Wherever a method is named below, the value is a machine-learned estimate of what it would give, not a calculation or measurement. Some random noise has been added.

Our ML-estimated DFT (r2SCAN) estimate of the bulk-to-interface transfer energy (dopant energy at the best interface site minus that in the semiconductor) for an interstitial Zn atom in the interfacial region of Y5Ge3/Si(111) (remark: an idealized interface) is about -1.7 eV.
The relaxed work of separation (impurity left on the energetically preferred surface) obtained with ML-estimated r2SCAN+rVV10 for Ir(001) on ZrSiO4(100) with an amount of C equivalent to 1/3 ML between them (remark: this method failed a lab check: a work of adhesion's change between two substrates) is 0.89 J/m².
What does ML-estimated hybrid DFT (HSE06) give for the binding energy (positive if they attract) (between neutral defects) of the W_Ge-Fe_Ge complex in zincblende Si0.5Ge0.5 (F-43m, No. 216, an ordered alloy)? about 0.5 eV.
Question: For TiPt3 on Si(110) with the vanadium interstitial at the interface (remark: an idealized interface), what is the segregation energy (negative when the best interface site is more stable than a site inside the semiconductor) in ML-estimated DFT (r2SCAN)? Answer: about -2.15 eV.
For the cluster binding energy (isolated neutral vacancy and dopants minus the neutral cluster) of a vacant site bordered by two P and one Sb in substitutional positions in diamond cubic elemental silicon, ML-estimated hybrid DFT (HSE06) yields 5.1 eV.
